| Formula | Space group | Case | Functional | Result |
|---|---|---|---|---|
| Al₆MnGa | Pm3̄ | - | ML-r²SCAN | Drude plasma frequency 3.93 eV |
| ScHf5Fe6 | Immm | - | ML-r²SCAN | incompressibility 166 GPa |
| WThSe4 | Cmm2 | (010) surface, from the bulk band edges | ML-HSE06 | valence band maximum below the vacuum level 5.59 eV |
| K2Zn21Se22 | Pm | - | ML-HSE06 | high-frequency dielectric constant ε_∞ 5.88 |